intermetallic Pd2Ca3(0001) surface [#164] by ML-r²SCAN => surface energy 0.6 J/m²
BaMgSiO4 (barium magnesium orthosilicate) [#62], neutral missing O atom (v_O), in the oxygen-rich limit by ML-r²SCAN => E_f 6.0 eV
CsCuZrTeSe2 [Cmcm] by ML-r2SCAN+rVV10 => shear modulus μ 23 GPa
Nd3InO6 [Cmc21], at 300 K by ML-r²SCAN => lattice thermal conductivity κ_l in the absence of isotopic disorder 4 W/m·K
amorphous Zn43Sn36In21 oxide by ML-r²SCAN (remark: a learned potential made the glass) => static k value 15
cubic TmAu (110)/cubic SnF3 (110) interface by ML-r2SCAN+rVV10 (remark: this method failed a lab check) => separation work 2.6 J/m²
Pu2N2S [P-3m1], S on N's site by ML-r2SCAN with HSE06 band edges (remark: further charges may be stable) => (+/0) CTL above the VBM 1.1 eV
HfGa3/β-Ga2O3 (001) interface by ML-r2SCAN with HSE06 band edges (remark: this method failed a lab check) => electron Schottky barrier 0.1 eV
Cu2HgSnS4 [I-42m], V on Sn's site by ML-HSE (remark: further charges may be stable) => (0/-) CTL above the VBM 0.3 eV
yttrium beryllium arsenide (YBe3As3) [#148] by ML-r2SCAN+rVV10 => K_0 78 GPa
CsIn2SbTe2 [#115] by ML-G0W0 with spin-orbit coupling => predicted energy band gap 1.0 eV
amorphous Ti0.9Be0.1O1.9 on 4H-SiC by ML-r2SCAN with hybrid band edges (remark: a learned potential made the glass; this method failed a lab check) => electron injection barrier -0.4 eV
calcium copper tin sulfide (CaCuSnS2) [#166] by ML-r²SCAN => intrinsic resistivity at 300 K 53 uOhm cm
barium tin phosphide (BaSn2P2) [#191] by ML-r2SCAN+rVV10 => shear modulus μ 28 GPa
Ir(111) on SiC(110) (zinc blende structure) by ML-r2SCAN+rVV10 with HSE06 band edges => electron Schottky barrier 0.9 eV
hafnium tantalum boride (HfTa2B6) [#191] by ML-r²SCAN => shear modulus μ 225 GPa
RuSb/4H-SiC (0001) interface by ML-r²SCAN => interfacial energy γ 1.3 J/m²
intermetallic La8Co2Au [#12] by ML-r²SCAN => predicted energy band gap 0.0 eV
mercury beryllium selenide (HgBe2Se3) [#9], native Se interstitial (Se_i), optimal growth conditions for forming the defect by ML-r2SCAN with HSE06 band edges (remark: further charges may be stable) => ΔH_f (E_F = E_VBM + E_g/2) 2.5 eV
orthorhombic MoO3 (100)/fcc Co (111) interface by ML-r2SCAN+rVV10 (remark: this method failed a lab check) => separation work 1.4 J/m²
indium molybdenum oxide (In6MoO12) [#148] by ML-r²SCAN => mean linear CTE at 300 K 10 ppm/°C
Na2Cu(NO3)4 [#14], diffusion of interstitial Na, ion charge: 1, path: the easiest by ML-HSE06 on a learned potential's paths => migration energy barrier 0.5 eV
strontium tin sulfide (Sr2SnS4) [#40], (110) slab, from the bulk band edges by ML-r2SCAN+rVV10 => ionization potential 6.7 eV
Sc3In6Co2Ni5 [Amm2] by ML-r²SCAN => plasma frequency ω_p 2.5 eV